Formula & Symmetry & System & Functional & Remark & Result \\
\hline
Sr2ZnBiP & P21/m & temperature: 300 & ML-r²SCAN+rVV10 & - & mean κ_lat at 300 K with no phonon–isotope scattering (r2SCAN phonon BTE) 1.8 W/m-K \\
Si0.21875Ge0.78125/Si on GaAs(110) & - & - & ML-HSE06 + SOC & this method failed a lab check & E_c(second layer) - E_c(first layer) -0.4 eV \\